The ML-estimated volume per atom V₀ characteristic of Sr3Tl2O6 is 16.2 Å³/atom.

The ML-estimated elastic stiffness constant C12 characteristic of PPt [Pm-3m] is 178 gigapascals.

The ML-estimated band gap characteristic of H₈PdBr₄N₂ (No. 123) is 2.06 eV.

The ML-estimated volume per atom V₀ characteristic of RbLa3Cl10 is 29 Å³/atom.

The ML-estimated room-temperature thermal conductivity characteristic of MgCdBaAs₂ is 0.374 W/(m K).

The ML-estimated band gap characteristic of CdAgO₃P is 3.89 eV.

The ML-estimated modulus of elasticity characteristic of TiC₀.₇₈₄N₀.₁₉₆ (No. 225) is 457 gigapascals.

The ML-estimated melting point characteristic of Ca₃.₈₁Ge₃Y₀.₁₉ (No. 220) is 1439 K.

The ML-estimated lattice contribution to the thermal conductivity characteristic of Se₀.₄₃Nb₀.₄₃CoSb (No. 216) is 8.6 W/(m K).

The ML-estimated elastic stiffness c_44 characteristic of Rb₂K₂PBr₉ is 4.98 GPa.

The ML-estimated electrical resistivity characteristic of NdNi2B2O is 26 μΩ-cm.

The ML-estimated band gap characteristic of NaBSe₁.₄Te₀.₆O₈ is 3.47 eV.

The ML-estimated melting point characteristic of Ru₆Ta is 2295 K.

The ML-estimated band gap characteristic of As₀.₂₄Sb₀.₇₆P is 0.39 eV.

The ML-estimated band gap characteristic of MnAsSe is 1.46 eV.

The ML-estimated formation enthalpy characteristic of P43212 Li2Te2O7 is -1.49 eV atom⁻¹.